Estimates, from a fitted model

Each compound, then its ML-estimated band gap [eV]
Ho3La0.95Y0.05S6 = 2.26
WO1.13F1.87 (Pm-3m, no. 221) = 1.78
K0.3Cs0.7NdS2 = 3.57
Ba2Cd(PO4)2 = 4.91
ScBS3 = 2.40
NaBi(SO3)2 = 3.54
Na2TeI6 = 1.60
Mg3Nb2O8 = 4.68
MgZn2Se4 = 2.18
Ga2HgSe3.2S0.8 = 2.11
SrAlBO3F2 (P-62c, no. 190) = 7.78
Na2BiO3 = 1.88
Cs2Cd0.31Hg5.69S7 = 1.66
Cd2GaAgSe4 = 1.44
LiAl5Sn4Te12 = 1.09
Ag3SbSe4 = 0.71
K2PbCl6 = 2.96
SmZn3P3 = 0.59
Ca2BeAs2 = 1.49
HgRb2S5 = 2.49
Be0.1Mg0.9O (Fm-3m, no. 225) = 7.70
Mo2SeCl2 = 1.72
NaCa2Nb3O10 = 3.66
KYTe1.8Ru0.2O6 = 2.28